Neural-network predictions for real and hypothetical materials (not simulated directly).

Formula	Symmetry	Case	Method	Remark	Result
GaCrO4F	P4/nmm	-	ML-r²SCAN	-	hole mass 2.67 m0
GaAs0.25P0.75/GaAs0.625P0.375 heterojunction, (001) orientation, at the in-plane lattice constant of GaAs	-	-	ML-HSE06 + SOC	this method failed a lab check	conduction band offset Ec(GaAs0.625P0.375) − Ec(GaAs0.25P0.75) 0.07 eV
LaBi2O4Cl	P4/mmm	-	ML-r²SCAN	-	ε_elec from r2SCAN 5.19
La0.5Y0.5Al0.25Sc0.75O3/BiScO3 on SrZr0.75Hf0.25O3(001)	-	-	an ML model of a dielectric-dependent hybrid + SOC	this method failed a lab check	valence band offset Ev(La0.5Y0.5Al0.25Sc0.75O3) − Ev(BiScO3) -0.77 eV
amorphous Ga23Ge20Sb22Te27Se8	-	-	an ML model of a learned potential	-	density 5.33 g/cm^3
RuN6Mg5	P-3m1	-	ML-r²SCAN	-	bulk modulus 165 GPa
glassy hafnium aluminum silicon oxynitride (Al/(Hf+Al+Si) = 0.22, Si/(Hf+Al+Si) = 0.17, N/(N+O) = 0.22)	-	-	ML-r²SCAN	a learned potential made the glass	static relative permittivity 15.7
SrF2(111) surface	Fm-3m	from the bulk band edges	ML-HSE	-	ionization potential (IP) 9.36 eV
GaZnAg2Mg	P3m1	-	ML-r²SCAN	-	bulk modulus 78 GPa
C2/c MgGeO3(110) on R-3m Tl2O(0001)	-	-	ML-r2SCAN+rVV10	this method failed a lab check	interfacial work of separation 0.36 J/m²
glassy Se0.36S0.64	-	-	ML-r2SCAN+D3	a learned potential made the glass	formation energy per atom (ΔEf) 0.05 eV atom⁻¹
Co6VGe	P4/mmm	-	ML-r²SCAN	-	Drude plasma energy ħΩ_p 3.69 eV
SiC(111)B (F-43m) grown on cubic Xe(111)	-	-	ML-r2SCAN+rVV10 with HSE06 band edges	-	valence band offset Ev(SiC) − Ev(Xe) 2.40 eV
amorphous B68N18Si14 at 2.443 g/cm³	-	-	ML-r2SCAN+rVV10	a learned potential made the glass	formation energy per atom (E_form) -0.10 eV atom⁻¹
MnMgSe2	P4/mmm	-	ML-GW (G₀W₀@r2SCAN)	-	predicted band-gap energy 2.34 eV
ordered CdSe0.25S0.75	Pmn2_1	selenium-on-sulfur antisite (Se_S), under the most favorable growth conditions for the defect	ML-r2SCAN+rVV10 with HSE06 band edges	further charges may be stable	midgap formation energy 0.01 eV